formula, symmetry, case, method, remark, result
GaSiSe, P63mc, "Si and Ga on each other's sites, charge: 0", ML-r2SCAN+rVV10, -, energy cost of swapping two nearby atoms 1.08 eV
GaAs/Hg0.5Cd0.5S on InP(001), -, -, ML-HSE06 + SOC, this method failed a lab check, ΔEc (second layer relative to the first layer) -0.63 eV
BaSn3Sb6RhAu3, I4/mmm, -, ML-r²SCAN, -, ΔHf -0.29 eV/atom
Ag2HgSnTe2Se2, C2, -, ML-r2SCAN+rVV10, -, hole effective mass 0.57 mₑ
cubic gallium arsenide (110)/rhombohedral ZnPdF6 (0001) interface, -, -, ML-r2SCAN+rVV10 with HSE06 band edges, -, ΔEv (film relative to the substrate) 3.04 eV
Si0.1As0.31S0.59 glass, -, -, ML-HSE06, a learned potential made the glass, estimated Eg excluding tail states 2.90 eV
stack of two TiVS4 monolayers, -, -, ML-r2SCAN+rVV10, this method failed a lab check, energy per unit area required to separate the layers 0.345 J/m2
Be2GeO4, I-42d, "point defect Va_O^0, O-rich limit", ML-r²SCAN, -, E_f 4.82 eV
single-layer WSSe (S side down) in contact with tantalum nitride (100), -, -, ML-r2SCAN+rVV10 with HSE06 band edges, this method failed a lab check, Schottky barrier Φn 0.42 eV
AlxGa1−xAs (x = 0.8125)–Al0.125Ga0.875As0.6875Sb0.3125 heterointerface grown on InP(001), -, -, ML-HSE06 + SOC, this method failed a lab check, ΔEc (second layer relative to the first layer) -0.22 eV
"amorphous hafnium oxide with a Zr3Co metal gate, with 7 interfacial O atoms per nm²", -, -, ML-r²SCAN, a learned potential made the glass, unrelaxed work of separation 3.40 J/m2
trigonal SrMg2Bi2 (0001)/monoclinic arsenic triselenide (010) interface, -, -, ML-r2SCAN+rVV10 with HSE06 band edges, -, ΔEv (film relative to the substrate) 1.73 eV